Estimates for ideal, clean interfaces

{"formula": "Y2MoO6(010) (C2/c) covered by LaPt2(110) (Fd-3m)", "xc": "ML-predicted r²SCAN+rVV10", "remark": "this method failed a lab check: work of separation", "work of separation [J/m²]": 2.06}
{"formula": "W2C(010) (Pbcn) covered by Ir2Si(100) (Pnma)", "xc": "ML-predicted r²SCAN+rVV10", "work of separation [J/m²]": 5.56}
{"formula": "NbFeSb(100) (F-43m) covered by InGaO3(11-20) (P63/mmc)", "xc": "ML-predicted r²SCAN+rVV10", "work of separation [J/m²]": 2.39}
{"formula": "K(111) (Im-3m) covered by YAg(110) (Pm-3m)", "xc": "ML-predicted r²SCAN+rVV10", "work of separation [J/m²]": 0.65}